# Output of a DFT surrogate for materials that may not exist (not simulated directly)

* TcWBiO8 [R3]: ML-r2SCAN shifted to the HSE06 gap onset of direct absorption at 1 per μm 3.15 eV
* CsScZr2N4 [P1]: ML-r2SCAN shifted to the HSE06 gap onset of direct absorption at 1 per μm 2.62 eV
* Ba3Ti2O7 [I4/mmm]: ML-r2SCAN shifted to the HSE06 gap onset of direct absorption at 1 per μm 3.69 eV
* C7H13ClO5 [C2]: ML-r2SCAN+rVV10 shifted to the HSE06 gap onset of direct absorption at 1 per μm 6.62 eV
* Mn5In3Fe2F20 [P32]: ML-r2SCAN+U+rVV10 shifted to the HSE06 gap onset of direct absorption at 1 per μm 3.82 eV
* BiCuO(PO4) [P-1]: ML-r2SCAN shifted to the HSE06 gap onset of direct absorption at 1 per μm 4.02 eV
* Tl2SiO3 [C2/m]: ML-r2SCAN+rVV10 shifted to the HSE06 gap onset of direct absorption at 1 per μm 3.31 eV
* TlSr2PrCu2O7 [P4/mmm]: ML-r2SCAN shifted to the HSE06 gap onset of direct absorption at 1 per μm 2.77 eV
* ScMnF7 [P21/c]: ML-r2SCAN shifted to the HSE06 gap onset of direct absorption at 1 per μm 5.04 eV
* Ga4Sb3As [P-43m]: ML-r2SCAN shifted to the HSE06 gap onset of direct absorption at 1 per μm 0.63 eV
* RbCoPO4 [P21/m]: ML-r2SCAN shifted to the HSE06 gap onset of direct absorption at 1 per μm 4.98 eV
* Ba2CoSi2O7 [P-4m2]: ML-r2SCAN+U shifted to the HSE06 gap onset of direct absorption at 1 per μm 5.07 eV
* SrHf3C7O21 [C2221]: ML-r2SCAN shifted to the HSE06 gap onset of direct absorption at 1 per μm 6.74 eV
* Rb4Ag2AsP [Amm2]: ML-r2SCAN+rVV10 shifted to the HSE06 gap onset of direct absorption at 1 per μm 2.18 eV
* RbGaSiO4 [P31c]: ML-r2SCAN shifted to the HSE06 gap onset of direct absorption at 1 per μm 6.76 eV
* Rb2Eu(CO3)2 [R-3m]: ML-r2SCAN shifted to the HSE06 gap onset of direct absorption at 1 per μm 3.03 eV